Machine-learning estimates, not calculations

{"formula": "Nd2O3(0001) [P-3m1]/RbHoO2(0001) [R-3m]", "xc": "ML-r²SCAN+rVV10", "ideal work of separation [J/m²]": 0.2}
{"formula": "Pmmn CuTe(001) on Pmc21 AlInN2(010) [wurtzite (10-10)]", "xc": "ML-r²SCAN+rVV10", "remark": "this method failed a lab check: work of separation", "ideal work of separation [J/m²]": 0.5}
{"formula": "Pm-3m TaIr3(100) on Pm-3m TmMg(110)", "xc": "ML-r²SCAN+rVV10", "ideal work of separation [J/m²]": 4.5}
{"formula": "NaO(10-10) [P-62m]/NiF2(110) [P4_2/mnm]", "xc": "ML-r²SCAN+rVV10", "ideal work of separation [J/m²]": 1}
{"formula": "Pm-3m ScAl3(100) on P63/mmc Tc(0001)", "xc": "ML-r²SCAN+rVV10", "ideal work of separation [J/m²]": 4.1}
{"formula": "Cu(110) [Fm-3m]/LaPb3(110) [Pm-3m]", "xc": "ML-r²SCAN+rVV10", "ideal work of separation [J/m²]": 2.1}
{"formula": "Cu2HgGeS4(001) [I-42m]/Cu2ZnSnS4(100) [I-4]", "xc": "ML-r²SCAN+rVV10", "ideal work of separation [J/m²]": 0.6}
{"formula": "MoTe2(001) [P2_1/m]/TlBiS2(0001) [R-3m]", "xc": "ML-r²SCAN+rVV10", "remark": "this method failed a lab check: work of separation", "ideal work of separation [J/m²]": 0.2}